Machine-learning estimates, not calculations

Crystal & Functional & Remark & Interfacial work of separation [J/m^2] \\
\hline
orthorhombic Y₃Ge₄(001) grown on antiperovskite Ti₃InN(100) & ML-predicted r2SCAN+rVV10 & - & 2.55 \\
Fd-3m PrMg2(111) on Cmcm TaB(010) & ML-predicted r2SCAN+rVV10 & - & 3.43 \\
hexagonal MoSe₂(0001) grown on cubic Mg₂Sn(111) & ML-predicted r2SCAN+rVV10 & - & 0.47 \\
body-centered tetragonal In(101) grown on orthorhombic BiInO₃(010) & ML-predicted r2SCAN+rVV10 & this method failed a lab check: work of separation & 0.91 \\
hexagonal Zr₅Si₃(101̄0) grown on MoSi2-type TaNi₂(001) & ML-predicted r2SCAN+rVV10 & - & 4.44 \\
AlB2-type ThNi₂(0001) grown on hexagonal HfB₂(112̄0) & ML-predicted r2SCAN+rVV10 & - & 5.16 \\
Pb-terminated PbTiO₃(100)/Cu(001) interface & ML-predicted r2SCAN+rVV10 & this method failed a lab check: a work of adhesion's change between two substrates & 0.86 \\
cubic Laves phase HfMo₂(100) grown on trigonal Ac₂O₃(011̄1) & ML-predicted r2SCAN+rVV10 & this method failed a lab check: work of separation & 1.81 \\